Surrogate-model predictions

## Sb(0001)/zabuyelite-structured Li₂CO₃(001)
ML-predicted r2SCAN+rVV10 results
remark: this method failed a lab check: a work of adhesion's change between two substrates
interface separation energy: 0.23 J m-2

## NdTe(100)/PbTi₃O₇(001)
ML-predicted r2SCAN+rVV10 results
remark: this method failed a lab check: work of separation
work of separation per unit area: 1.48 J m-2

## BeTe(110)/AlInP₂(100) [zincblende (110)]
ML-predicted r2SCAN+rVV10 results
work of separation per unit area: 1.68 J m-2

## P-6m2 WC(10-10) on Fm-3m CaTe(100)
ML-predicted r2SCAN+rVV10 results
remark: this method failed a lab check: work of separation
work of separation per unit area: 0.8 J m-2

## Pm-3m SrZrO3(110) on P-43m Cu3TaTe4(100)
ML-predicted r2SCAN+rVV10 results
work of separation per unit area: 0.63 J m-2

## Ni₃Sn₄(201̄)/YB₄(100)
ML-predicted r2SCAN+rVV10 results
work of separation per unit area: 2.57 J m-2

## P4/nmm Ta2Se(001) on Pnnm FeP2(101)
ML-predicted r2SCAN+rVV10 results
remark: this method failed a lab check: work of separation
work of separation per unit area: 0.58 J m-2

## K(110)/cubic La(111)
ML-predicted r2SCAN+rVV10 results
work of separation per unit area: 0.58 J m-2

## CaO₂(001)/MgH₂(101)
ML-predicted r2SCAN+rVV10 results
work of separation per unit area: 0.44 J m-2

## HfSi(210)/HfTe₂(0001)
ML-predicted r2SCAN+rVV10 results
work of separation per unit area: 0.61 J m-2

## Cu(001)/S-terminated 211 MAX-structured Ti₂SC(0001)
ML-predicted r2SCAN+rVV10 results
remark: this method has passed no lab check, and failed one on pairs that react
interface separation energy: 2.07 J m-2

## Nb₂Se(001)/AgYTe₂(101)
ML-predicted r2SCAN+rVV10 results
remark: this method failed a lab check: work of separation
work of separation per unit area: 0.72 J m-2